Task: estimate the ML-r²SCAN result for Mn₃In₄ (R3̄m).
Answer: interband ε2 (1.25 eV) 32

Q: What does ML-r²SCAN give for Pd₆LaAg (P4/mmm)?
A: The interband ε2 (1.25 eV) is 20.